A fitted model's guesses for materials that may not exist:

We ran ML-DFT-r2SCAN on SmCo2Ga10 in Cmcm and found that its v_m is 3.03 km/s.
We ran ML-DFT-r2SCAN on Zr6RhCa in R-3 and found that its v_m is 2.63 km/s.